Machine-learning estimates, not calculations

ML-DFT-HSE06 run on zinc-blende Si0.5Ge0.5, beryllium substitutional on germanium adjacent to a silicon vacancy, long-range-ordered alloy finished: binding energy of the complex (Be_Ge^2- + V_Si^1+ + h⁺ ⇌ (Be_Ge-V_Si)^0, > 0 is attractive) = 1.35 eV